LiCd2InSe2S2 (Pmc2_1)
functional: ML-r2SCAN+rVV10
estimated band gap: 1.65 eV

interface of Al0.5Ga0.5As with Zn0.9375Mg0.0625S0.3125Se0.6875 on a (001) ZnSe substrate
functional: ML-HSE06+SOC
remark: this method failed a lab check
valence-band edge of Al0.5Ga0.5As above that of Zn0.9375Mg0.0625S0.3125Se0.6875: 0.89 eV